Machine-learning estimates, not calculations

| Compound | Space group | System | Functional | Migration barrier [eV] |
|---|---|---|---|---|
| garnet Y3Al5O12 | - | N hopping between interstitial positions, singly positive | ML-estimated HSE06 | 1.35 |
| HfO2 | Pca21 | C migration by the interstitial mechanism, polar orthorhombic, charge +2 | ML-predicted r2SCAN | 1.07 |
| diamond-cubic C | - | Zr hopping between interstitial positions, net charge +4 | ML-predicted r2SCAN | 2.74 |
| bixbyite Sc2O3 | - | F hopping between interstitial positions, singly positive | ML-estimated r2SCAN | 2.16 |
| Al2O3 | R-3c | Re migration by the vacancy mechanism, corundum, on Al's site, paired with a vacancy of Al, charge +1 | estimated HSE06 | 3.12 |
| ZnTe | F-43m | Nb migration by the interstitial mechanism, zinc-blende, charge +2 | ML-estimated r2SCAN | 1.48 |
| C54 TiSi2 | - | Si-vacancy-assisted migration of Si-site Mo | ML-predicted r2SCAN | 1.54 |
| rhombohedral YOF | - | Y-vacancy-assisted migration of Y-site Hf, doubly negative | estimated r2SCAN | 3.19 |
| NiSi2 | Fm-3m | S migration by the vacancy mechanism, fluorite-type, on Si's site, paired with a vacancy of Si | ML-predicted r2SCAN | 1.47 |
| MgO | Fm-3m | P migration by the vacancy mechanism, rock-salt, on O's site, paired with a vacancy of O, charge -1 | ML-estimated r2SCAN | 4.77 |
| 4H-SiC | - | C-vacancy-assisted migration of C-site Ni, net charge 0 | ML-predicted r2SCAN | 4.4 |
| AlN | P63mc | As migration by the vacancy mechanism, wurtzite, on Al's site, paired with a vacancy of Al, charge -1 | ML-predicted HSE06 | 2.93 |